Machine-learning estimates, not calculations

formula & space group & system & theory & remark & result \\
\hline
4H-SiC & - & first-neighbour pair formed by one Pd atom in place of a host Si atom and Nb on the C sublattice & surrogate HSE06 & shallow levels aren't counted & transition level above valence band (0/-1) 1.9 eV \\
InGaZnO4 & P2/m & one F atom in an interstitial position paired with substitutional K on the Zn site at nearest-neighbour distance, an ordered alloy & ML-HSE06 & - & charge-conserving binding energy for K_Zn(-1) + F_i(-1) → K_Zn–F_i(-2) 0.36 eV \\
wurtzite ZnO & P63mc & Ti replacing a Zn atom next to a Li atom at an interstitial site & estimated HSE06 & - & fixed-charge binding energy (q = +1) -0.36 eV \\
m-HfO2 & - & substitutional In on the Hf sublattice paired with an extra, interstitial Fe atom & ML-predicted HSE06 & shallow levels aren't counted & transition level above valence band (+3/+2) 1.05 eV \\
bixbyite In2O3 & - & complex of molybdenum replacing an indium atom and rhenium on the indium site & ML-estimated HSE06 & - & reaction energy gain for Mo_In(+3) + Re_In(+3) → Mo_In–Re_In(+6) -2.7 eV \\
zinc-blende CdTe & F-43m & nearest-neighbor pair of a Be interstitial and I at a Te site & ML-estimated HSE06 & - & energy released by the reaction I_Te(+1) + Be_i(+2) → I_Te–Be_i(+3) -0.68 eV \\
β-Ga2O3 & C2/m & 1NN complex of O on the Ga sublattice with a single Na interstitial & ML-predicted HSE06 & - & defect-pair binding energy for O_Ga(0) + Na_i(+1) → O_Ga–Na_i(+1) 1 eV \\
SnO2 & - & Fe interstitial carrying total charge +3, rutile & ML-predicted r2SCAN & - & hopping barrier for long-range diffusion 0.64 eV \\
rhombohedral LaAlO3 & - & Na_La-V_O pair & surrogate HSE06 & - & pair binding energy (Na_La(-2) + v_O(+1) → Na_La–v_O(-1)) 0.42 eV \\
β-Si3N4 & - & nearest-neighbor pair of a S_N substitution and Hf substituting for Si & ML-HSE06 & - & stabilization energy of the pair in Hf_Si(-2) + S_N(-1) → Hf_Si–S_N(-3) 0.38 eV \\
C & Fd-3m & Be_C-Zr_C pair & surrogate HSE06 & - & energy gain upon Be_C(0) + Zr_C(+1) → Be_C–Zr_C(+1) 5.28 eV \\
antiferrodistortive SrTiO3 & - & first-neighbour pair formed by Y at a site normally held by Sr and a single W atom replacing Ti & estimated HSE06 & shallow levels aren't counted & location of ε(+2/+1) above the valence band edge 3.26 eV \\
ZnTe & - & 0 state of Hf substituting Zn and migrating via a Zn vacancy, zinc-blende & surrogate r2SCAN & - & migration barrier 1.46 eV \\
GaAs & F-43m & vanadium migration by the interstitial mechanism, zinc-blende, charge +1 & estimated r2SCAN meta-GGA & - & migration barrier 0.95 eV \\
wurtzite AlN & - & K_Al substitution paired with magnesium substituting for aluminum & surrogate HSE06 & - & binding energy for K_Al(+1) + Mg_Al(-1) → K_Al–Mg_Al(0) 0.82 eV \\
wurtzite GaN & P63mc & first-neighbour pair formed by the Cu-on-Ga substitution and an empty Ga lattice site & ML-HSE06 & - & energy gain upon Cu_Ga(-1) + v_Ga(0) → Cu_Ga–v_Ga(-1) 0.78 eV \\
zinc-blende ZnSe & - & F_Se-Nb_Zn pair & estimated HSE06 & - & defect-pair binding energy for F_Se(+1) + Nb_Zn(-1) → F_Se–Nb_Zn(0) 1 eV \\
monoclinic ZrO2 & - & Cu occupying one Zr site with Sr occupying one Zr site as its nearest neighbour & ML-estimated HSE06 & - & binding energy associated with Cu_Zr(-1) + Sr_Zr(-1) → Cu_Zr–Sr_Zr(-2) 1.34 eV \\
GaP & - & +1 state of interstitial F, zinc-blende & ML-predicted r2SCAN & - & migration energy 1.45 eV \\
alpha-Al2O3 & R-3c & 1NN complex of a single Sn atom replacing Al with the Mn interstitial & surrogate HSE06 & shallow levels aren't counted & thermodynamic charge transition level (+2/+1) from the valence band 4.64 eV \\
h-BN & - & Ti on B's site next to interstitial Cl & ML-estimated HSE06 & - & binding energy for E_F pinned at the valence band's top -0.26 eV \\
Ti & P63/mmc & vacancy-mediated B diffusion, hcp, on Ti's site, paired with a vacancy of Ti & ML-predicted r2SCAN & - & hopping barrier for long-range diffusion 1.17 eV \\
germanium & - & Fe interstitial beside a vacancy on the Ge site & estimated HSE06 & - & binding energy (positive if they attract) (v_Ge(-2) + Fe_i(0) → v_Ge–Fe_i(-2)) 1.76 eV \\
litharge-type SnO & - & mobile interstitial As with charge -1 & ML-predicted r2SCAN & - & diffusion barrier 0.94 eV \\